{"formula": "In3Pt2Sc3", "sg": "P-62m", "case": "(11-21) surface plane", "xc": "ML-DFT (r2SCAN)", "E_surf [J m-2]": 1.25}
{"formula": "β-AlGaO3–β-Al0.75In0.5Ga0.75O3 heterointerface, (010) orientation, at the in-plane lattice constant of β-Ga2O3", "xc": "an ML model of a dielectric-dependent hybrid+SOC", "remark": "this method failed a lab check", "E_c(β-Al0.75In0.5Ga0.75O3) - E_c(β-AlGaO3) [eV]": -1.14}
{"formula": "HCaAsO4", "sg": "Cmcm", "xc": "ML-DFT (r2SCAN)", "electron effective mass [mₑ]": 0.49}
{"formula": "silicon zirconium oxynitride glass (Si0.91Zr0.09O0.959N0.694)", "xc": "ML-r2SCAN+rVV10", "remark": "a learned potential made the glass", "Young modulus [GPa]": 140}
{"formula": "amorphous Fe83P12B5", "xc": "ML-DFT (r2SCAN)", "remark": "a learned potential made the glass", "formation energy E_f [eV/atom]": -0.03}
{"formula": "Pd3Ag2Br8", "sg": "C2/m", "xc": "ML-r2SCAN+U", "estimated bandgap [eV]": 0.82}
{"formula": "silicon yttrium oxynitride glass (Si0.83Y0.17O1.441N0.316)", "xc": "an ML model of a learned potential", "ρ [g/cm³]": 2.90}
{"formula": "Co2HgBa3O6", "sg": "C2", "xc": "ML-r2SCAN+U", "ΔE_f [eV/atom]": -1.98}
{"formula": "Rh dissolved in Ru at 550 K", "xc": "ML-DFT (r2SCAN)", "GB segregation free energy [eV]": -0.19}
{"formula": "Ga0.35Te0.33As0.26P0.06 glass", "xc": "ML-r2SCAN+rVV10", "remark": "a learned potential made the glass", "formation energy E_f [eV/atom]": -0.19}
{"formula": "In0.875Al0.125Sb/MgTe on InP(110)", "xc": "ML-HSE06+SOC", "remark": "this method failed a lab check", "E_v(In0.875Al0.125Sb) - E_v(MgTe) [eV]": 1.70}
{"formula": "Be/ZnTe(001) stack", "xc": "ML-DFT (r2SCAN)", "interface energy per unit area [J m-2]": 1.66}
{"formula": "Rb2Zn2HfSeS4", "sg": "C2/c", "xc": "ML-DFT (r2SCAN)", "modulus of elasticity in shear [GPa]": 18.7}
{"formula": "Bi2SnCu2Sr9BaTe10", "sg": "P-1", "case": "at 300 K", "xc": "ML-r2SCAN+rVV10", "lattice thermal conductivity κ_l in the absence of isotopic disorder [W/mK]": 1.34}
{"formula": "GdNaP4O12", "sg": "P21/c", "xc": "ML-DFT (r2SCAN)", "ε_∞": 2.61}
{"formula": "Mg3La2GeB4Sb2F34", "sg": "P1", "xc": "ML-hybrid DFT (HSE06)", "ε_∞": 2.09}
{"formula": "silicon aluminum boron oxynitride glass (Si0.71Al0.2B0.09O1.565N0.193)", "xc": "ML-r2SCAN+rVV10", "remark": "a learned potential made the glass", "Young modulus [GPa]": 84}
{"formula": "HfGaFeAu", "sg": "P-3m1", "case": "Hf and Fe on each other's sites, charge: 0", "xc": "ML-DFT (r2SCAN)", "energy required to interchange two atoms on nearby lattice sites [eV]": 1.44}
{"formula": "MgSb2O6", "sg": "P-31m", "case": "(10-12) surface plane", "xc": "ML-DFT (r2SCAN)", "VBM depth below vacuum [eV]": 7.40}
{"formula": "Ni2SrAs4", "sg": "I4/mmm", "case": "neutral strontium-site vacancy (V_Sr), Sr-rich", "xc": "ML-DFT (r2SCAN)", "ΔE_f [eV]": 3.24}
{"formula": "InAs/InSb on GaSb(001)", "xc": "ML-HSE06+SOC", "remark": "this method failed a lab check", "E_v(InAs) - E_v(InSb) [eV]": -0.90}
{"formula": "Al0.5In0.5As–In0.875Ga0.125As0.3125P0.6875 heterointerface, (001) orientation, at the in-plane lattice constant of InAs", "xc": "ML-HSE06+SOC", "remark": "this method failed a lab check", "E_c(In0.875Ga0.125As0.3125P0.6875) - E_c(In0.5Al0.5As) [eV]": -0.31}
{"formula": "amorphous B54N23Si23 at 1.791 g/cm³", "xc": "ML-r2SCAN+rVV10", "remark": "a learned potential made the glass", "formation energy E_f [eV/atom]": -0.10}
{"formula": "Ca3Au/AlN(000-1) stack", "xc": "ML-DFT (r2SCAN)", "interface energy per unit area [J m-2]": 1.35}
{"formula": "BAu", "sg": "Im-3", "xc": "ML-r2SCAN+rVV10", "ΔE_f [eV/atom]": 0.22}
{"formula": "Ti8CO7", "sg": "Fm-3m", "xc": "ML-DFT (r2SCAN)", "remark": "without LO-TO splitting", "ω_max(Γ) [cm⁻¹]": 641}
{"formula": "GaBiTe3", "sg": "Cm", "xc": "ML-DFT (r2SCAN)", "valence-band hole effective mass [mₑ]": 0.49}
{"formula": "SnCa2Te3", "sg": "Immm", "case": "(001) surface plane, from the bulk band edges", "xc": "ML-r2SCAN+rVV10", "VBM depth below vacuum [eV]": 4.42}
{"formula": "Ta0.58Si0.35Mg0.07O2.22 glass", "xc": "ML-DFT (r2SCAN)", "remark": "a learned potential made the glass", "static k value": 11.0}
{"formula": "Tl2Ca2O5", "sg": "P21/m", "case": "(100) surface plane", "xc": "ML-DFT (r2SCAN)", "VBM depth below vacuum [eV]": 5.73}
{"formula": "silicon lanthanum oxynitride glass (Si0.77La0.23O1.72N0.11)", "xc": "an ML model of a learned potential", "ρ [g/cm³]": 3.28}
{"formula": "ZnAl2O4", "sg": "Imma", "case": "Al on Zn's site, in the growth that favours it most", "xc": "ML-r2SCAN with HSE06 band edges", "remark": "further charges may be stable", "defect formation enthalpy with the Fermi energy at midgap [eV]": -0.63}